Estimates from a network trained on simulations:

Calculations on ClFSn [Pnma] with ML-r2SCAN+rVV10 yield a highest phonon frequency of 418 cm-1. Calculations on Na2NiO8Ti2Zr [C2] with ML-HSE06 hybrid DFT yield a birefringence of 0.23. With ML-r2SCAN+rVV10, we obtain for AgGaO3Sr [Cm] a predicted least direct gap slope with log volume of -1.7 eV. Calculations on Pt5SrZn6 [P2/m] with ML-r2SCAN meta-GGA yield a least unscreened plasma energy over polarisations of 3.9 eV. With ML-r2SCAN+U, we obtain for Cu2MgO6Te [P21/c] (300 K) a lattice thermal diffusivity of 1.7 mm²/s. With ML-r2SCAN meta-GGA, we obtain for Al23O7 [C2/m] a longitudinal sound speed of 8.1 km/s. Calculations on AuCuGa4Sc2 [Amm2] with ML-r2SCAN meta-GGA yield an elastic constant (C33) of 197 GPa. With ML-r2SCAN+SOC, we obtain for AsBa24Br12P9Sb2 [P-1] a valence spin splitting of 0.0 meV. With ML-r2SCAN+rVV10 shifted to the HSE06 gap, we obtain for B2H12O16 [P21/c] a birefringence at 589 nm of 0.3. With ML-r2SCAN meta-GGA, we obtain for Ag2GeSTe2 [Imm2] a mean interband ε2 from 800 to 2500 nm of 7. With ML-r2SCAN meta-GGA, we obtain for a neutral O vacancy in C10H10N4O [P-1] (O-rich growth conditions) a unrelaxed formation energy of 5.0 eV. With ML-r2SCAN+rVV10 shifted to the HSE06 gap, we obtain for BaGaAlS4 [P4/nbm] a Abbe number of 23.